A fitted model's guesses for materials that may not exist

Crystal & Space group & Theory & Electron eff. mass (ab plane) [m₀] \\
\hline
sodium gallate (NaGaO2) & R-3m & ML-r2SCAN & 0.31 \\
Ba3CdZr6Cl18 & R-3c & ML-r²SCAN+rVV10 & 16.1 \\